* glassy Se-Sb-S (31 at.% Sb and 12 at.% S, balance Se): ML-r²SCAN+rVV10 (remark: a learned potential made the glass) average coordination number Z 2
* glassy Te-Sb-Ta-Ge (19 at.% Sb, 7 at.% Ta and 7 at.% Ge, balance Te): ML-r²SCAN+rVV10 (remark: a learned potential made the glass) average coordination number Z 3
* glassy Te-Se-Ge-Sn (25 at.% Se, 15 at.% Ge and 4 at.% Sn, balance Te): ML-r²SCAN+rVV10 (remark: a learned potential made the glass) average coordination number Z 2
* glassy Se-As-Si (11 at.% As and 3 at.% Si, balance Se): ML-r²SCAN+rVV10 (remark: a learned potential made the glass) average coordination number Z 2
* melt-quenched amorphous Co-Nb (21 at.% Nb, balance Co): ML-DFT-r2SCAN (remark: a learned potential made the glass) average coordination number Z 13
* melt-quenched amorphous Cu-Nb-Hf (28 at.% Nb and 10 at.% Hf, balance Cu): ML-DFT-r2SCAN (remark: a learned potential made the glass) average coordination number Z 12
* glassy S-Ge-Sn (28 at.% Ge and 24 at.% Sn, balance S): ML-r²SCAN+rVV10 (remark: a learned potential made the glass) average coordination number Z 3
* glassy Sb-Se-Ge-Te (39 at.% Se, 10 at.% Ge and 6 at.% Te, balance Sb): ML-r²SCAN+rVV10 (remark: a learned potential made the glass) average coordination number Z 3
* glassy As-Se-Hf (43 at.% Se and 13 at.% Hf, balance As): ML-r²SCAN+rVV10 (remark: a learned potential made the glass) average coordination number Z 3
* glassy Se-Ge-Si (22 at.% Ge and 12 at.% Si, balance Se): ML-r²SCAN+rVV10 (remark: a learned potential made the glass) average coordination number Z 3
* melt-quenched amorphous Co-B-Ta (22 at.% B and 20 at.% Ta, balance Co): ML-DFT-r2SCAN (remark: a learned potential made the glass) average coordination number Z 12
* amorphous Ta37N52Ni11: ML-DFT-r2SCAN (remark: a learned potential made the glass) average coordination number Z 7
* glassy Ti-As-Se (37 at.% As and 5 at.% Se, balance Ti): ML-r²SCAN+rVV10 (remark: a learned potential made the glass) average coordination number Z 10
* amorphous S11Ta73Se16: ML-r²SCAN+rVV10 (remark: a learned potential made the glass) average coordination number Z 10
* glassy SiN0.19 (2.424 g/cm3): ML-r²SCAN+rVV10 (remark: a learned potential made the glass; the potential biases the coordination) average coordination number Z 4
* glassy Te-Ge-W (23 at.% Ge and 22 at.% W, balance Te): ML-r²SCAN+rVV10 (remark: a learned potential made the glass) average coordination number Z 4